compound & method & remark & Schottky barrier to the conduction band [eV] \\
\hline
Si (001) with an Au$_2$Ga overlayer, with Y segregation & ML-r2SCAN with HSE06 band edges & this method failed a lab check & 0.42 \\